Estimated by a model fitted to DFT

Compound	Theory	Work of interfacial separation [J m-2]
Cmcm InI(001) on Pna21 MgSiN2(120)	ML-predicted r2SCAN+rVV10	1
Fm3̄m PbF₂(111)/Fm3̄m HfO₂(111) interface	ML-predicted r2SCAN+rVV10	0.9
P63mc MoN(10-11) on Pnma Ir3Si4(100)	ML-predicted r2SCAN+rVV10	3.3
P42/mnm ZnF2(100) on Pmn21 AgCd2GaS4(100)	ML-predicted r2SCAN+rVV10	0.8